Machine-learning estimates, not calculations

With ML-r2SCAN+rVV10, we obtain for I4/mmm Y2BiO2(001) on Pm-3m LaAlO3(110) (remark: this method failed a lab check: work of separation) an interface separation energy of 1.68 J m⁻².

With ML-r2SCAN+rVV10, we obtain for Pm-3m YbHg(110) on Imma BaPbO3(001) (remark: this method failed a lab check: work of separation) an interface separation energy of 3.79 J m⁻².

With ML-r2SCAN+rVV10, we obtain for Pnma PtSi(101) on P6_3/mmc Ti2GaN(0001) an interface separation energy of 4.6 J m⁻².

Calculations on Pm-3m CoGa(110) on P6_3/mmc Hf(0001) with ML-r2SCAN+rVV10 yield an interface separation energy of 4.15 J m⁻².

With ML-r2SCAN+rVV10, we obtain for TaN(10−11) (ε-TaN structure) with a La(111) overlayer (remark: this method has passed no lab check, and failed one on pairs that react) a work of interfacial separation per unit area of 2.97 J m⁻².

Calculations on Fm-3m LuS(100) on Pnma MgB4(001) with ML-r2SCAN+rVV10 (remark: this method failed a lab check: work of separation) yield an interface separation energy of 1.64 J m⁻².

Calculations on Cmcm ScGe2(021) on Fm-3m Co2FeAl(100) with ML-r2SCAN+rVV10 yield an interface separation energy of 4.26 J m⁻².

With ML-r2SCAN+rVV10, we obtain for Im-3m Mo(110) on Pnma TiSi(001) an interface separation energy of 3.95 J m⁻².